Estimates, from a fitted model

Columns: ML-estimated highest zone-center phonon frequency [cm⁻¹]; ML-estimated bulk modulus B [GPa]; ML-estimated linear expansion coefficient [10⁻⁶/K]
MgC2N2: 2300 25 6.7
LiBr0.39Cl0.61 (Fm-3m): 230 31 45.3
LaCuN2 (P4/nmm): 670 130 10.7
Cu4Se3: 240 75 15.5
KAgSe5: 260 18 26.3
Er3ReH4O10: 2300 100 11.7
CdNa4P2: 340 26 25.9
NaMnBiSO6: 1100 62 13.8
Mn0.1Pb0.9Se (Fm-3m): 70 50 18.1
Zr2S5: 450 45 10.8
K2Sb3O8: 790 90 12.3
Eu0.77Ge0.23Se: 170 47 14.4
V4FeS8: 420 77 13.0
GeTaTe: 250 50 11.0
SrReF9: 810 25 22.8
YAgS2 (R-3m): 290 62 12.0